Machine-learning estimates, not calculations

Formula	Symmetry	System	Functional	Result
4H-SiC	P63mc	complex of a Sb_Si substitution and silicon in place of one carbon atom	estimated HSE06	Fermi-level-dependent binding energy at the conduction band's bottom 0.16 eV
zinc-blende BAs	-	complex of Si at a B site and Ti in place of one B atom	surrogate HSE06	complex binding energy, Si_B(+1) + Ti_B(+1) → Si_B–Ti_B(+2) -0.34 eV
diamond cubic Si	Fd-3m	1NN complex of one Li atom in an interstitial position with a single Mn interstitial	ML-predicted HSE06	binding energy of the complex formed via Li_i(+1) + Mn_i(0) + e⁻ → Li_i–Mn_i(0) 0.49 eV
diamond	-	nearest-neighbor pair of interstitial Cu and an extra, interstitial C atom	ML-predicted HSE06	binding energy (positive if they attract) (Fermi level at the valence band's top) 1.11 eV
θ-Al2O3	-	Cr_i-H_i complex	surrogate HSE06	binding energy (positive if they attract) (Cr_i(+2) + H_i(+1) → Cr_i–H_i(+3)) -0.91 eV
monoclinic HfO2	-	nearest-neighbour pair of the Nb_Hf substitutional defect and Na occupying one Hf site	ML-predicted HSE06	binding energy (positive if they attract) (Na_Hf(-3) + Nb_Hf(-1) → Na_Hf–Nb_Hf(-4)) -0.58 eV
hexagonal La2O3	-	first-neighbour pair formed by Cl on the O sublattice and a single Si atom replacing La	ML-predicted HSE06	energy released by the reaction Cl_O(+3) + Si_La(+1) → Cl_O–Si_La(+4) 0.72 eV
ZrSiO4	I41/amd	As on Si's site next to interstitial Zr	surrogate HSE06	complex binding energy with E_F at the valence band's top -1.36 eV
wurtzite GaN	P63mc	complex of a single Y atom replacing Ga and Hf on the Ga sublattice at nearest-neighbour separation	ML-estimated HSE06	binding energy for all-neutral constituents 0.07 eV
alpha-quartz SiO2	P3221	Sc replacing a Si atom next to a Sn_Si substitution	ML-HSE06	charge-neutral pair binding energy 0.2 eV
HfZrO4	Pc	La_Zr-Mn_Hf pair, an ordered alloy	surrogate HSE06	fixed-charge binding energy (q = 0) 0.47 eV
beta-Si3N4	-	complex of a niobium atom occupying a silicon site and interstitial hydrogen	ML-estimated HSE06	binding energy (Fermi level at the valence band's top) -0.48 eV
wurtzite ZnO	-	Lu_Zn-Na_Zn pair	estimated HSE06	binding energy with pair and constituents neutral 3.05 eV
Cu2O	Pn-3m	antimony at a copper site next to the copper vacancy	surrogate HSE06	binding energy of the pair in charge state -1 0.31 eV
cubic Y2O3	Ia-3	nearest-neighbor pair of zirconium at an yttrium site and silver in place of one yttrium atom	surrogate HSE06	pair binding energy for a Fermi level at mid-gap 0.71 eV
zinc-blende GaP	-	substitutional Sr on the Ga site and an extra Co atom between lattice sites on neighbouring sites	ML-HSE06	binding energy for all-neutral constituents 2.29 eV
Ge-I	-	Cr at an interstitial site with an extra O atom between lattice sites as its nearest neighbour	ML-estimated HSE06	binding energy of the pair in charge state 0 0.57 eV
monoclinic ZrO2	-	complex of a Ga_Zr substitution and an antimony atom occupying a zirconium site	ML-estimated HSE06	binding energy associated with Ga_Zr(0) + Sb_Zr(+1) → Ga_Zr–Sb_Zr(+1) 0.24 eV
anatase TiO2	I41/amd	vacancy on the Ti sublattice paired with substitutional Li on the Ti site at nearest-neighbour distance	surrogate HSE06	complex binding energy for total charge -3 0.49 eV
molybdenite (MoS2)	P63/mmc	substitutional Nb on the Mo site immediately neighbouring Re on the Mo sublattice	ML-estimated HSE06	binding energy associated with Nb_Mo(-1) + Re_Mo(+1) → Nb_Mo–Re_Mo(0) 0.35 eV
beta-Ga2O3	-	As_Ga-Sc_Ga pair	ML-estimated HSE06	association energy for As_Ga(0) + Sc_Ga(0) → As_Ga–Sc_Ga(0) 0.1 eV
crystalline InGaZnO4, with Ga and Zn ordered in rows	-	complex of Si substituting for In and interstitial Cr	ML-predicted HSE06	binding energy of the complex formed via Si_In(+1) + Cr_i(+3) → Si_In–Cr_i(+4) -0.41 eV
rutile GeO2	-	Cu interstitial beside an O vacancy	estimated HSE06	association energy for v_O(+2) + Cu_i(+1) → v_O–Cu_i(+3) 0.03 eV
hexagonal BN	-	Ag_B-H_i pair	ML-estimated HSE06	pair binding energy (Ag_B(0) + H_i(+1) → Ag_B–H_i(+1)) 2.03 eV
bromellite (BeO)	-	complex of substitutional Sr on the Be site and interstitial H at nearest-neighbour separation	ML-predicted HSE06	energy released by the reaction Sr_Be(0) + H_i(+1) → Sr_Be–H_i(+1) 0.71 eV
zinc-blende CdTe	-	first-neighbour pair formed by F substituting for Te and one Ga atom in place of a host Cd atom	surrogate HSE06	association energy for F_Te(-1) + Ga_Cd(+1) → F_Te–Ga_Cd(0) 0.63 eV
CuAu-I ordered InGaAs2	P-4m2	Mo substituting for In next to a V_Ga vacancy, an ordered alloy	ML-HSE06	binding energy for E_F pinned at the conduction band's bottom 0.73 eV
hafnon (HfSiO4)	-	Ti replacing a Hf atom beside a Ga_O substitution	ML-estimated HSE06	binding energy of the pair in charge state -1 1.36 eV
cubic GaAs	-	Cl-on-As substitution paired with a single F atom replacing As at nearest-neighbour distance	ML-predicted HSE06	binding energy for Cl_As(+2) + F_As(+2) → Cl_As–F_As(+4) -0.62 eV
ZB InP	-	Al on the In sublattice adjacent to substitutional B on the In site	ML-HSE06	neutral-state association energy -0.11 eV
B3 AlAs	-	S on As's site next to Sr on Al's site	surrogate HSE06	binding energy when E_F lies at the valence band's top 0.38 eV
bixbyite In2O3	-	Cl on O's site next to Ge on In's site	ML-predicted HSE06	binding energy (positive if they attract) (Cl_O(+1) + Ge_In(+1) → Cl_O–Ge_In(+2)) -0.34 eV